Estimates, from a fitted model

# ML-estimated band gap [electron volts]; ML-estimated highest phonon frequency [cm^-1]
C₂N₇NaSn₃ | 2.71 1989
Li₂S₆Si₂Zn | 4.06 586
Pb₀.₉₅In₀.₀₅S | 0.61 95.2
SnTe₀.₆₇S₀.₃I₀.₀₂₄Ir₀.₀₀₆ | 0.49 164
Cs₁.₆K₀.₄TiP₂O₈ | 3.40 1158
monoclinic Ag₅S₇Si₂ [Cc] | 2.50 572
Ag₀.₅₅Ga₀.₈Ge₀.₂S₂ | 2.79 411
KLuSn5S12 | 1.96 377